Rough figures, taken from calculations and perturbed at random

formula & symmetry & case & functional & remark & result \\
\hline
hexagonal GaN & - & interstitial H complexed with substitutional Cd on the Ga site & approximate HSE & - & binding energy (positive if they attract) (between neutral defects) 4.1 eV \\
4H-SiC & - & vacancy on the Si sublattice complexed with substitutional As on the Si site & approximate HSE & As_Si–v_Si(0) can rearrange into a lower defect; As_Si–v_Si can rearrange into a lower defect & transition level above valence band (0/-1) 2.13 eV \\
beta-Ga2O3 & C2/m & substitutional Zn on the Ga site complexed with substitutional F on the O site & approximate HSE & - & transition level above valence band (+1/0) 0.35 eV \\
m-HfO2 & - & substitutional Sn on the Hf site complexed with substitutional N on the O site & approximate HSE & - & binding energy (positive if they attract) (N_O(+2) + Sn_Hf(0) → N_O–Sn_Hf(+2)) 0.44 eV \\
HfZrO4 & Pc & substitutional Y on the Zr site complexed with substitutional Ga on the Hf site, an ordered alloy & approximate HSE & the host may rearrange around Ga_Hf–Y_Zr(+2); the host may rearrange around Ga_Hf–Y_Zr(+1) & transition level above valence band (+2/+1) -0.02 eV \\
monoclinic ZrO2 & - & vacancy on the O sublattice complexed with substitutional Ti on the Zr site & approximate HSE & - & transition level above valence band (+3/+2) 1.05 eV \\